Rb2SnZn2S4 [C2/m] was studied in ML-r2SCAN+rVV10, where its hole effective mass equals 1.0 m₀.